# Values estimated by a neural network for materials that may not exist (not calculations)

ML-DFT (r2SCAN) run on Sm₃YSi₂Se₃O₇ [Cc] finished: bulk elastic modulus = 98 GPa
ML-r2SCAN+rVV10 run on P4/nmm CaHI(001) on Fm-3m LaP(100) (remark: this method failed a lab check) finished: work of separation = 0.30 J/m2
ML-r2SCAN+rVV10 run on LiGaO₂ (100) (β-NaFeO2 structure)–Rh (111) interface (remark: this method failed a lab check) finished: work of separation = 2.05 J/m2
ML-DFT (r2SCAN) run on Sc₃Hf [P6₃/mmc] finished: resistivity ρ at 300 K = 88 μΩ·cm
ML-r2SCAN, from the Fermi surface run on Hf3NiTe8Rh3 [R3m] finished: mean plasma frequency = 1.93 eV
ML-r2SCAN+rVV10 with HSE06 band edges run on monolayer MoS2 on Pt3Sn(111) (remark: this method failed a lab check) finished: electron barrier height = 0.69 eV
ML-r2SCAN+rVV10 run on VC (001) (rock salt structure)–CuAu (101) interface (remark: this method failed a lab check) finished: work of separation = 1.99 J/m2
ML-r2SCAN+rVV10 run on As₄Ge₁₁Sb₂₆Se₅₉ glass (remark: a learned potential made the glass) finished: density ρ = 4.86 g/cm3
ML-r2SCAN+rVV10 run on amorphous Mg51Al34Mo15 oxide (remark: a learned potential made the glass) finished: tensile modulus = 116 GPa
ML-r2SCAN on a learned potential's paths run on benitoite-type KCaP₃O₉, interstitial K diffusion, ion charge: 1, path: the easiest finished: E_mig = 1.11 eV
ML-hybrid DFT (HSE06) run on HfSe₅ [Cmcm] finished: estimated energy gap = 0.05 eV
ML-r2SCAN and r2SCAN+rVV10 run on Cs₅TlCl₆ [C2/m] finished: ε_inf = 2.58